Estimates for ideal, clean interfaces

LaGa2 (0001) [P6/mmm]/MoO2 (100) [P4_2/mnm] by ML-predicted r2SCAN+rVV10 -> W_sep 2.82 J/m2